Task: estimate the ML-r2SCAN+rVV10 with HSE06 band edges result for monolayer SnS on ZrSiTe (remark: this method failed a lab check).
Answer: Schottky barrier height for electrons 1.72 eV

Q: What does ML-r2SCAN+rVV10 with HSE06 band edges give for single-layer PdS2 contacted by MoSi2(110) (remark: this method failed a lab check)?
A: The Schottky barrier height for electrons is 0.67 eV.

Task: estimate the ML-r2SCAN+rVV10 with HSE06 band edges result for single-layer SnO contacted by HfTe2 (remark: this method failed a lab check).
Answer: Schottky barrier height for electrons 2.63 eV

Task: estimate the ML-r2SCAN+rVV10 with HSE06 band edges result for single-layer GaSe contacted by Sb(01-12) (remark: this method failed a lab check).
Answer: Schottky barrier height for electrons 0.86 eV

Task: estimate the ML-r2SCAN+rVV10 with HSE06 band edges result for monolayer Bi2Te3 on Ru(11-20) (remark: this method failed a lab check).
Answer: Schottky barrier height for electrons -0.52 eV

Q: What does ML-r2SCAN+rVV10 with HSE06 band edges give for monolayer PtS2 on Ir(100) (remark: this method failed a lab check)?
A: The Schottky barrier height for electrons is 1.27 eV.

Q: What does ML-r2SCAN+rVV10 with HSE06 band edges give for single-layer HfS2 contacted by Cd(10-10) (remark: this method failed a lab check)?
A: The Schottky barrier height for electrons is 0.25 eV.

Q: What does ML-r2SCAN+rVV10 with HSE06 band edges give for single-layer GeSe contacted by Os(0001) (remark: this method failed a lab check)?
A: The Schottky barrier height for electrons is 0.86 eV.

Q: What does ML-r2SCAN+rVV10 with HSE06 band edges give for single-layer GeSe contacted by Ir(110) (remark: this method failed a lab check)?
A: The Schottky barrier height for electrons is 0.83 eV.

Task: estimate the ML-r2SCAN+rVV10 with HSE06 band edges result for single-layer TiS3 contacted by NiSi2(110) (remark: this method failed a lab check).
Answer: Schottky barrier height for electrons 0.23 eV

Task: estimate the ML-r2SCAN+rVV10 with HSE06 band edges result for single-layer HfS2 contacted by Ti2CCl2 (remark: this method failed a lab check).
Answer: Schottky barrier height for electrons 0.25 eV

Q: What does ML-r2SCAN+rVV10 with HSE06 band edges give for monolayer GaS on Co(0001) (remark: this method failed a lab check)?
A: The Schottky barrier height for electrons is 0.64 eV.